| Compound | Symmetry | System | Functional | Remark | (+/0) donor level above the valence band [eV] |
|---|---|---|---|---|---|
| RaY2Mn3Sn12Se19 | Fddd | Br-on-Se substitution | ML-r²SCAN+rVV10 with HSE06 band edges | further charges may be stable | 0.75 |
| HfGeS3 | Pnma | S vacancy | ML-DD-RSH-CAM | further charges may be stable | 1.10 |
| KCuS | Pnma | Mg-on-Cu substitution | ML-HSE06 hybrid DFT | further charges may be stable | 1.99 |
| Ti3SnO8 | Fm-3m | H interstitial | ML-HSE06 hybrid DFT | further charges may be stable | 3.37 |
| LiGeSbO5 | Cc | Ge self-interstitial | ML-HSE06 hybrid DFT | further charges may be stable | 3.95 |
| SrHfSe3 | Pnma | Li-on-Sr substitution | ML-HSE06 hybrid DFT | further charges may be stable | 0.02 |
| MnBr2 | Ibam | O on Br's site | ML-r²SCAN+rVV10 with HSE06 band edges | further charges may be stable | 0.75 |
| MgZn3O4 | Pmn21 | I on O's site | ML-r²SCAN with HSE06 band edges | further charges may be stable | 3.16 |
| Sr2InNbO6 | P21/c | Nd on Sr's site | ML-HSE06 hybrid DFT | further charges may be stable; 4f levels left out | 4.48 |
| SiS2 | P21/c | Al-on-Si substitution | ML-r²SCAN+rVV10 with HSE06 band edges | further charges may be stable | 0.50 |
| Ba2ZrTiO6 | Fm-3m | interstitial H | ML-HSE06 hybrid DFT | further charges may be stable | 3.70 |
| Mg2GaSbN4 | Pmn21 | Nd-on-Mg substitution | ML-r²SCAN with HSE06 band edges | further charges may be stable; 4f levels left out | 2.62 |